Crystal, Functional, Conduction offset (film less substrate) [eV]
R3m Sb2TeSe2(0001)/I-42d SiO2(110) heterojunction, ML-r2SCAN+rVV10 with HSE06 band edges, -3.35
Fd-3m Si(110) on Fd-3m CoAl2O4(100), ML-r2SCAN+rVV10 with HSE06 band edges, -1.87
P42/mnm MgF2(101) on Fm-3m SrO(100), ML-r2SCAN+rVV10 with HSE06 band edges, 0.38
"Fm-3m RbH(110)/P-1 In4Sn3O12(100) heterojunction, lattice match 2", ML-r2SCAN+rVV10 with HSE06 band edges, 2.86